# Learned estimates of DFT results for possibly hypothetical materials (not first-principles results)

ML-r²SCAN+rVV10 run on cubic ZnS(110)/Na2S(111) stack finished: shortest distance across = 2.39 Å
ML-r²SCAN+rVV10 run on HfC(100)/ilmenite-type CaSnO3(10-14) stack finished: shortest distance across = 2.03 Å
ML-r²SCAN+rVV10 run on R-3m PtCoO2(11-20) on Cmcm CaTi2O4(001), fit 2 finished: shortest distance across = 1.94 Å
ML-r²SCAN+rVV10 run on I-43m Li3NbO4(110) on P-3m1 SrMg2N2(0001) finished: shortest distance across = 1.96 Å
ML-r²SCAN+rVV10 run on LuIr2(110)/MoP2(111) stack finished: shortest distance across = 2.22 Å
ML-r²SCAN+rVV10 run on Pt6Si5(001)/BaHCl(001) stack finished: shortest distance across = 2.39 Å
ML-r²SCAN+rVV10 run on rock-salt NbN(100)/trigonal SiO2(01-11) stack finished: shortest distance across = 1.88 Å
ML-r²SCAN+rVV10 run on As2S3(010)/HfGe2(021) stack finished: shortest distance across = 2.49 Å
ML-r²SCAN+rVV10 run on CaZrO3(001)/YOF(0001) stack finished: shortest distance across = 2.22 Å
ML-r²SCAN+rVV10 run on BiFeO3(11-20)/Ba2CaWO6(112) stack finished: shortest distance across = 1.98 Å
ML-r²SCAN+rVV10 run on NbSb2(001)/RuSi(110) stack finished: shortest distance across = 2.50 Å
ML-r²SCAN+rVV10 run on AgAlS2(101)/SnO2(100) stack finished: shortest distance across = 1.75 Å